{"compound": "K4FeO4", "space_group": "P-1", "method": "ML-r2SCAN+U", "energetic preference for ferromagnetism over the lowest-lying alternative ordering [meV per magnetic atom]": -3}